ML-HSE06 gives C6H12N10O3 (P-1) an estimated band-gap energy of 4.1 eV.
ML-r²SCAN+rVV10 with HSE06 band edges gives F-43m AlAs(110) on P41212 MgAs4(100) a valence band discontinuity ΔEv (positive if higher in AlAs) of -0.7 eV.
ML-r²SCAN with HSE06 band edges predicts that an O_{N} center in Hf2N2Se (P6_3/mmc, no. 194) (remark: further charges may be stable) has a (1+/0) thermodynamic transition level above the valence band edge of 1.4 eV.
ML-HSE06 predicts that CuU3Cs5Br7F18 (P-4m2, no. 115) has an estimated band-gap energy of 2.2 eV.
ML-r2SCAN gives the (100) facet of Hf3MnCaN5 (C2/m, no. 12) a vacuum work function of 2.1 eV.
ML-r²SCAN with HSE06 band edges predicts that the YRh2/aluminum antimonide (001) interface (remark: this method failed a lab check) has an n-SBH of 0.8 eV.
ML-r²SCAN+rVV10 predicts that 2L-ZrNI (remark: this method failed a lab check) has a work of adhesion of 0.26 J/m2.
ML-HSE06 predicts that Li10Se4S (R-3m, no. 166) has a high-frequency dielectric constant of 4.0.
ML-r2SCAN gives a-SiO2/(V,Ga)Ox/a-HfO2 (V:Ga = 75:25 in the interlayer) (remark: a learned potential made the glass; this method failed a lab check; the HfO2 is largely crystalline) a change in threshold voltage of -0.11 V.
ML-r2SCAN gives Sn solute in Rh at 550 K a grain boundary segregation free energy of -0.5 eV.
ML-r²SCAN+rVV10 with HSE06 band edges gives a trigonal magnesium chloride (0001)/monoclinic Ba2Bi2O5 (100) heterostructure a valence band discontinuity ΔEv (positive if higher in MgCl2) of -3.4 eV.
ML-r²SCAN+rVV10 with HSE06 band edges predicts that single-layer tin monosulfide in contact with ruthenium aluminide (110) (remark: this method failed a lab check) has an n-SBH of 0.9 eV.
ML-HSE06 with spin–orbit coupling gives AlAsSb (Sb fraction 0.25)/SiGe (Ge fraction 0.40625), coherently strained to (001)-oriented Si (remark: this method failed a lab check) a conduction band discontinuity ΔEc (positive if higher in Si0.59375Ge0.40625) of 0.1 eV.
ML-r²SCAN+rVV10 predicts that bilayer Fe3S4 (remark: this method failed a lab check) has a work of adhesion of 0.38 J/m2.
ML-r²SCAN+rVV10 predicts that sodium metathioantimonite (R-3m, no. 166) has an effective hole mass of 0.8 m0.
ML-r2SCAN predicts that the dilute limit of Cu doping in wolfram has an enthalpy of solution from the pure element of 1.6 eV.
ML-r²SCANh gives WCu2S7 (Cm, no. 8) a high-frequency dielectric constant of 5.5.
ML-r²SCAN+rVV10 predicts that orthorhombic dicobalt silicide (100) grown on orthorhombic yttrium scandate (100) (remark: this method failed a lab check) has an interfacial work of separation of 2.2 J/m2.
ML-HSE06 gives Pb2TlRbAs2 (P3m1, no. 156) an estimated band-gap energy of 0.1 eV.
ML-r²SCANh gives TaLi5O5 (Pmn2_1, no. 31) a high-frequency dielectric constant of 3.0.
ML-r2SCAN gives Nb3Y2B6 (Amm2, no. 38) a shear modulus of elasticity of 151 GPa.
ML-PBEsol gives Ti8PReOs2Si12 (I-4, no. 82) a shear modulus of elasticity of 103 GPa.
ML-r2SCAN gives the (101) facet of PdFeRe (Pnma, no. 62) a vacuum work function of 4.6 eV.
ML-r²SCAN and r²SCAN+rVV10 predicts that Rb2NaIn3Te6 (Fmmm) has a static dielectric constant ε0 of 12.
ML-r²SCAN+rVV10 with HSE06 band edges predicts that titanium (0001) in contact with lead tungstate (101) (scheelite structure) has an n-SBH of 1.2 eV.
ML-HSE06 predicts that NaLiSi2 (C2/c) has an estimated band-gap energy of 1.2 eV.
ML-r²SCAN+rVV10 gives amorphous Zr62Hf20La18 oxide (remark: a learned potential made the glass) a density ρ of 6.4 g/cm^3.
ML-HSE06 predicts that SnMnK2Te4 (P-4, no. 81) has an estimated band-gap energy of 1.6 eV.
an ML model of the study of adsorption in HSE06 (starting from r²SCAN's structures) predicts that the (111) facet of Fe3Si2Ir3 (Pm-3n, no. 223) has an E_ads of CO (HSE06) of -2.0 eV.
ML-HSE06 gives C on O's site in YZnPO (R-3m) (remark: further charges may be stable) a (0/1-) thermodynamic transition level above the valence band edge of 0.2 eV.
ML-r²SCAN, quasi-harmonic to first order predicts that CrVAsGe (F-43m, no. 216) has a direction-averaged linear expansion coefficient αL(300 K) computed with the r2SCAN functional of 13 ppm/°C.
ML-r2SCAN gives HfGa4C4 (P-3m1) an incompressibility of 178 GPa.